We used a machine-learned model to estimate what the named method would give for every value below; these are not calculations or measurements. Some random noise has been added.

Modelling a pair of adjacent defects in BeO comprising substitutional Cr on the Be site and the Mg_Be substitutional defect with ML-predicted HSE06, one finds that the neutral binding energy (referenced to the two isolated neutral defects, positive if pairing is favoured) is about 1.3 eV.
In ML-predicted HSE06, the pair stabilization energy (energy saved by combining two neutral defects into a neutral complex) associated with a single C interstitial next to Ti at an interstitial site in rock-salt MgO is 6.3 eV.
The pair binding energy (neutral charge states, negative if unbound) for an extra W atom between lattice sites taken up by the O vacancy in TiO2 (I41/amd), according to ML-predicted HSE06, is 0.2 eV.
In the ML-predicted HSE06 description of monolayer WS2 with an extra Co atom on the monolayer sitting right next to one S atom adsorbed on the sheet, the defect binding energy (pair and separate parts all uncharged, positive means bound) is 2.68 eV.
ML-predicted HSE06 predicts the complex binding energy (sum of the two neutral formation energies minus that of the neutral pair) for a defect pair in CdTe (F-43m) with an extra Nb atom between lattice sites next to O at a site normally held by Te to be about 2.43 eV.
Density functional theory with ML-predicted HSE06 puts the neutral-pair binding energy (positive when the pair is more stable than its separate neutral parts) for an interstitial Pd atom paired with an interstitial W atom at nearest-neighbour distance in anatase TiO2 at 0.6 eV.
What does ML-predicted HSE06 give for the pair binding energy (neutral charge states, negative if unbound) of the nearest-neighbour configuration of the As monovacancy and a single Ca atom replacing B in zinc-blende BAs? 3.6 eV.
Within the ML-predicted HSE06 approximation, the neutral-pair binding energy for substitutional Br on the O site in the first coordination shell of P occupying one O site in cuprite Cu2O takes the value 1.6 eV.
For the pairwise binding energy for the nearest-neighbour pair of one H atom in place of a host O atom and a vacancy left by a missing Sr atom in tetragonal SrTiO3 (remark: all defects neutral), the ML-predicted HSE06 value is 0.83 eV.
Within the ML-predicted HSE06 approximation, the neutral-state binding energy for an empty Mo lattice site as a nearest neighbour of a vacancy left by a missing Se atom in monolayer MoSe2 takes the value 2.90 eV.
With the ML-predicted HSE06 functional, the pairwise binding energy for the Ru interstitial paired with a single Zr interstitial at nearest-neighbour distance in AlAs (F-43m) (remark: all defects neutral) works out to 1.66 eV.
With the ML-predicted HSE06 functional, the binding energy (cost of moving the two defects far apart, all species neutral) for an interstitial Cr atom directly beside Co on the In sublattice in zinc-blende InP works out to about 1.9 eV.
Turning to the Ag interstitial captured by a vacancy left by a missing Al atom in zinc-blende AlAs, the ML-predicted HSE06 association energy (energy released on pairing, with all species neutral) amounts to 3.9 eV.
Estimated defect-pair binding energy for an interstitial Ti atom adjacent to the Nb_i defect in diamond (remark: all defects neutral) (ML-predicted HSE06): about 5.3 eV.
Method: ML-predicted HSE06; property: pair binding strength (energy by which the neutral pair lies below its separate neutral constituents); structure: cuprite Cu2O with Fe at an interstitial site sitting right next to an extra Mo atom between lattice sites; value: about 2.6 eV.
